Within ML-r²SCAN+rVV10, PtLa4PS2 (space group P2/m, No. 10) is found to have a shear modulus μ of 34.3 GPa.
Within ML-r²SCAN+rVV10, SrBaTeSe (space group R3m, No. 160) is found to have a shear modulus μ of 23.3 GPa.
Within ML-r2SCAN meta-GGA, La4TlFrO4Te3 (space group C2/m, No. 12) is found to have a shear modulus μ of 17.3 GPa.
Within ML-r2SCAN meta-GGA, Ta2Sc3CsS2O16 (space group P2/c, No. 13) is found to have a shear modulus μ of 34.2 GPa.